Estimates, from a fitted model

# ML-estimated band gap [electron volts]
SrMn2H8Os (P42/mmc): 2.05
CsHo0.7Tb0.3S2 (R-3m): 3.54
Na0.8Li0.2I (Fm-3m): 5.56
PSr2IO7: 4.32
Zn2.91Mg0.09As2 (P42/nmc): 1.03
Si6P: 1.10
Zn0.06Mn0.94F2: 8.93
CaNiAs2O7: 3.82
Al0.97Ga0.2As0.8P0.03: 1.70
Li0.1Na0.9OsO3 (Pnma): 0.07
CrSi1.94Ga0.06 (P6422): 0.40
Cs2MgSi3Se8 (P212121): 2.92
Cu0.5Hg0.5S: 0.94
Ba2Ca2IrO6: 0.98
CsAlFe3Te3S2: 0.86
Zn0.5Co0.5Ta2O5.85N0.1: 3.03